Rough figures, taken from calculations and perturbed at random

compound & symmetry & system & functional & remark & result \\
\hline
B1 MgO & - & O vacancy neighboring a Sc-for-Mg substitution (V$_{\mathrm{O}}$–Sc$_{\mathrm{Mg}}$) & approximate HSE06 & - & binding energy E$_{b}$ for (Sc$_{\mathrm{Mg}}$–V$_{\mathrm{O}}$)$^{2+}$ formed from Sc$_{\mathrm{Mg}}^{+}$ + V$_{\mathrm{O}}^{+}$ (isolated defects minus complex) -0.59 eV \\
sapphire (Al$_{2}$O$_{3}$) & - & Ti-for-Al substitution neighboring a Si-for-Al substitution (Ti$_{\mathrm{Al}}$–Si$_{\mathrm{Al}}$) & approximate HSE06 & - & binding energy E$_{b}$ for (Si$_{\mathrm{Al}}$–Ti$_{\mathrm{Al}}$)$^{0}$ formed from Si$_{\mathrm{Al}}^{+}$ + Ti$_{\mathrm{Al}}^{-}$ (isolated defects minus complex) 0.43 eV \\
monoclinic HfO$_{2}$ & - & O vacancy neighboring a S-for-O substitution (V$_{\mathrm{O}}$–S$_{\mathrm{O}}$) & approximate HSE06 & a level of S_O–v_O may be missing & binding energy E$_{b}$ for (S$_{\mathrm{O}}$–V$_{\mathrm{O}}$)$^{+}$ formed from S$_{\mathrm{O}}^{0}$ + V$_{\mathrm{O}}^{+}$ (isolated defects minus complex) 0.63 eV \\
c-BN & - & Be-for-B substitution neighboring a Be-for-B substitution (Be$_{\mathrm{B}}$–Be$_{\mathrm{B}}$) & approximate HSE06 & - & binding energy E$_{b}$ for (Be$_{\mathrm{B}}$–Be$_{\mathrm{B}}$)$^{2-}$ formed from Be$_{\mathrm{B}}^{-}$ + Be$_{\mathrm{B}}^{-}$ (isolated defects minus complex) -0.4 eV \\
InGaZnO$_{4}$ (indium gallium zinc oxide) & P2/m & F in an interstitial position neighboring a Li-for-Zn substitution (F$_{\mathrm{i}}$–Li$_{\mathrm{Zn}}$), long-range-ordered alloy & approximate HSE06 & Li_Zn–F_i can rearrange into a lower defect; F_i can rearrange into a lower defect & binding energy E$_{b}$ for E$_{F}$ = E$_{v}$ + E$_{g}$/2 (isolated defects minus complex) -0.29 eV \\
quartz (O$_{2}$Si) & P3$_{2}$21 & F-for-O substitution neighboring a F-for-O substitution (F$_{\mathrm{O}}$–F$_{\mathrm{O}}$) & approximate HSE06 & - & binding energy E$_{b}$ for p-type limit, E$_{F}$ = E$_{v}$ (isolated defects minus complex) -0.71 eV \\
β-N$_{4}$Si$_{3}$ & - & O in an interstitial position neighboring the Si vacancy (O$_{\mathrm{i}}$–V$_{\mathrm{Si}}$) & approximate HSE06 & v_Si–O_i(-4) may not be converged; v_Si–O_i can rearrange into a lower defect; v_Si can rearrange into a lower defect; the host may rearrange around O_i(-2) & binding energy E$_{b}$ for (V$_{\mathrm{Si}}$–O$_{\mathrm{i}}$)$^{4-}$ formed from V$_{\mathrm{Si}}^{2-}$ + O$_{\mathrm{i}}^{2-}$ (isolated defects minus complex) 0.28 eV \\
zinc-blende AsB & - & C-for-As substitution neighboring a C-for-As substitution (C$_{\mathrm{As}}$–C$_{\mathrm{As}}$) & approximate HSE06 & - & binding energy E$_{b}$ for (C$_{\mathrm{As}}$–C$_{\mathrm{As}}$)$^{2-}$ formed from C$_{\mathrm{As}}^{-}$ + C$_{\mathrm{As}}^{-}$ (isolated defects minus complex) -0.6 eV \\
HfZrO$_{4}$ (hafnium zirconium oxide) & Pc & Y-for-Zr substitution neighboring a Sc-for-Hf substitution (Y$_{\mathrm{Zr}}$–Sc$_{\mathrm{Hf}}$), long-range-ordered alloy & approximate HSE06 & - & binding energy E$_{b}$ for (Sc$_{\mathrm{Hf}}$–Y$_{\mathrm{Zr}}$)$^{2-}$ formed from Sc$_{\mathrm{Hf}}^{-}$ + Y$_{\mathrm{Zr}}^{-}$ (isolated defects minus complex) -0.1 eV \\
zinc-blende GaSb & F-43m & Be on Ga's site next to Te on Sb's site & approximate HSE06 & - & binding energy E$_{b}$ for n-type limit, E$_{F}$ = E$_{c}$ (isolated defects minus complex) 0.33 eV \\
diamond cubic Si & Fd$\bar{3}$m & substitutional Ga atom neighboring a substitutional Au atom (Ga$_{\mathrm{Si}}$–Au$_{\mathrm{Si}}$) & approximate HSE06 & - & binding energy E$_{b}$ for (Au$_{\mathrm{Si}}$–Ga$_{\mathrm{Si}}$)$^{-}$ formed from Au$_{\mathrm{Si}}^{0}$ + Ga$_{\mathrm{Si}}^{-}$ (isolated defects minus complex) 0.74 eV \\
w-AlN & - & N self-interstitial neighboring H in an interstitial position (N$_{\mathrm{i}}$–H$_{\mathrm{i}}$) & approximate HSE06 & H_i–N_i(-4) may not be converged & binding energy E$_{b}$ for (H$_{\mathrm{i}}$–N$_{\mathrm{i}}$)$^{4-}$ formed from H$_{\mathrm{i}}^{-}$ + N$_{\mathrm{i}}^{3-}$ (isolated defects minus complex) -0.89 eV \\
wurtzite ZnO & P63mc & Mg on Zn's site next to N on O's site & approximate HSE06 & - & binding energy E$_{b}$ for (Mg$_{\mathrm{Zn}}$–N$_{\mathrm{O}}$)$^{0}$ formed from Mg$_{\mathrm{Zn}}^{0}$ + N$_{\mathrm{O}}^{0}$ (isolated defects minus complex) -0.39 eV \\
monoclinic Ga$_{2}$O$_{3}$ & - & Li in an interstitial position neighboring a Li-for-Ga substitution (Li$_{\mathrm{i}}$–Li$_{\mathrm{Ga}}$) & approximate HSE06 & - & binding energy E$_{b}$ for neutral pair from neutral constituents (isolated defects minus complex) 3.9 eV \\
monoclinic O$_{2}$Zr & - & Ta-for-Zr substitution neighboring a Sc-for-Zr substitution (Ta$_{\mathrm{Zr}}$–Sc$_{\mathrm{Zr}}$) & approximate HSE06 & - & binding energy E$_{b}$ for (Sc$_{\mathrm{Zr}}$–Ta$_{\mathrm{Zr}}$)$^{0}$ formed from Sc$_{\mathrm{Zr}}^{-}$ + Ta$_{\mathrm{Zr}}^{+}$ (isolated defects minus complex) 0.29 eV \\
anatase TiO2 & I41/amd & Al on Ti's site next to F on O's site & approximate HSE06 & - & binding energy E$_{b}$ for (Al$_{\mathrm{Ti}}$–F$_{\mathrm{O}}$)$^{0}$ formed from Al$_{\mathrm{Ti}}^{-}$ + F$_{\mathrm{O}}^{+}$ (isolated defects minus complex) 0.01 eV \\
hexagonal GaN & - & In-for-Ga substitution neighboring a C-for-Ga substitution (In$_{\mathrm{Ga}}$–C$_{\mathrm{Ga}}$) & approximate HSE06 & - & binding energy E$_{b}$ for (C$_{\mathrm{Ga}}$–In$_{\mathrm{Ga}}$)$^{0}$ formed from C$_{\mathrm{Ga}}^{+}$ + In$_{\mathrm{Ga}}^{0}$ + e⁻ (isolated defects minus complex) 0 eV \\
sinoite (N$_{2}$OSi$_{2}$) & - & O vacancy neighboring an Al-for-Si substitution (V$_{\mathrm{O}}$–Al$_{\mathrm{Si}}$) & approximate HSE06 & - & binding energy E$_{b}$ for (Al$_{\mathrm{Si}}$–V$_{\mathrm{O}}$)$^{+}$ formed from Al$_{\mathrm{Si}}^{-}$ + V$_{\mathrm{O}}^{2+}$ (isolated defects minus complex) 1.41 eV \\
HfO$_{4}$Si & I4$_{1}$/amd & H in an interstitial position neighboring a Si-on-Hf antisite (H$_{\mathrm{i}}$–Si$_{\mathrm{Hf}}$) & approximate HSE06 & - & binding energy E$_{b}$ for (Si$_{\mathrm{Hf}}$–H$_{\mathrm{i}}$)$^{2+}$ formed from Si$_{\mathrm{Hf}}^{+}$ + H$_{\mathrm{i}}^{+}$ (isolated defects minus complex) 0.58 eV \\
rutile GeO$_{2}$ & - & Ge vacancy neighboring a Si-for-Ge substitution (V$_{\mathrm{Ge}}$–Si$_{\mathrm{Ge}}$) & approximate HSE06 & Si_Ge–v_Ge can rearrange into a lower defect; v_Ge can rearrange into a lower defect & binding energy E$_{b}$ for (Si$_{\mathrm{Ge}}$–V$_{\mathrm{Ge}}$)$^{2-}$ formed from Si$_{\mathrm{Ge}}^{0}$ + V$_{\mathrm{Ge}}^{2-}$ (isolated defects minus complex) 0.58 eV \\
molybdenite (MoS$_{2}$) & P6$_{3}$/mmc & Re-for-Mo substitution neighboring an O-for-S substitution (Re$_{\mathrm{Mo}}$–O$_{\mathrm{S}}$) & approximate HSE06 & the donor level of Re_Mo is probably too deep & binding energy E$_{b}$ for neutral pair from neutral constituents (isolated defects minus complex) -0.06 eV \\
zinc-blende AlAs & - & arsenic–aluminum divacancy (V$_{\mathrm{As}}$–V$_{\mathrm{Al}}$) & approximate HSE06 & v_Al can rearrange into a lower defect & binding energy E$_{b}$ for (V$_{\mathrm{Al}}$–V$_{\mathrm{As}}$)$^{0}$ formed from V$_{\mathrm{Al}}^{-}$ + V$_{\mathrm{As}}^{+}$ (isolated defects minus complex) 2.33 eV \\
diamond-cubic Ge & Fd-3m & As on Ge's site next to C on Ge's site & approximate HSE06 & - & binding energy E$_{b}$ for p-type limit, E$_{F}$ = E$_{v}$ (isolated defects minus complex) -0.35 eV \\
tetragonal SrTiO3 & I4/mcm & Al on Ti's site next to La on Sr's site & approximate HSE06 & sensitive to the host's soft mode; the perfect host can distort, which the reference lacks & binding energy E$_{b}$ for (Al$_{\mathrm{Ti}}$–La$_{\mathrm{Sr}}$)$^{2+}$ formed from Al$_{\mathrm{Ti}}^{+}$ + La$_{\mathrm{Sr}}^{+}$ (isolated defects minus complex) 0.21 eV \\